# Estimates from a network trained on simulations for real and hypothetical materials (not calculations)

the interface between TiAl(101) and rock salt-structured CaO(001) was studied in ML-r2SCAN+rVV10 with HSE06 band edges, where its Schottky barrier height for electrons equals 1.59 eV.
Within ML-r2SCAN+rVV10 with HSE06 band edges, the interface between TiAl(101) and scheelite-structured BaWO₄(001) is found to have a Schottky barrier height for electrons of 1.36 eV.